{"formula": "Rb2CdSiS4", "sg": "I-42m, #121", "xc": "ML-r²SCAN", "average lattice thermal conductivity κL at room temperature without isotope scattering (Boltzmann transport equation, r2SCAN) [W/mK]": 1.53}
{"formula": "Al3Pt gate on a-SiO2", "xc": "ML-r²SCAN", "remark": "a learned potential made the glass", "work per unit area to separate the interface without relaxation [J m⁻²]": 0.90}
{"formula": "crystalline Pd gate on a-Al2O3", "xc": "ML-r²SCAN", "remark": "a learned potential made the glass", "work per unit area to separate the interface without relaxation [J m⁻²]": 0.98}
{"formula": "CaSi6N8", "sg": "Imm2, #44", "case": "N-site vacancy, under the most favorable growth conditions for the defect", "xc": "ML-r2SCAN with HSE06 band edges", "remark": "further charges may be stable", "defect formation energy E^f for a mid-gap Fermi level [eV]": 1.25}
{"formula": "Mo2Rh3P", "sg": "Imm2, #44", "xc": "ML-r²SCAN", "formation energy per atom [eV/atom]": -0.41}
{"formula": "amorphous C55Zr39H6 at 2.134 g/cm³", "xc": "ML-r2SCAN+rVV10", "remark": "a learned potential made the glass", "E [GPa]": 165}
{"formula": "amorphous Si66Al23Hf11 oxynitride with 41% N", "xc": "ML-r2SCAN+rVV10", "remark": "a learned potential made the glass", "mass per unit volume [g/cm³]": 3.66}
{"formula": "melt-quenched amorphous Si0.18As0.24S0.58", "xc": "ML-r2SCAN+D3", "remark": "a learned potential made the glass", "energy of formation per atom [eV/atom]": -0.34}
{"formula": "melt-quenched amorphous lanthanum silicon magnesium titanium oxynitride (Si/(La+Si+Mg+Ti) = 0.34, Mg/(La+Si+Mg+Ti) = 0.14, Ti/(La+Si+Mg+Ti) = 0.05, N/(N+O) = 0.23)", "xc": "an ML model of a learned potential", "density (d) [g/cm³]": 4.84}
{"formula": "amorphous Ge19Si12Se51Te18", "xc": "ML-HSE06", "remark": "a learned potential made the glass", "estimated bandgap without tail states [eV]": 1.98}
{"formula": "HfO2(010) (Pbca)/AlF3(01-12) (R-3c) heterointerface", "xc": "ML-r2SCAN+rVV10 with HSE06 band edges", "ΔEv (HfO2 relative to AlF3) [eV]": 2.67}
{"formula": "Sr2CeO4", "sg": "P31m", "case": "at 300 K", "xc": "ML-r²SCAN", "lattice thermal conductivity κ_pure of isotopically pure material [W/mK]": 4.6}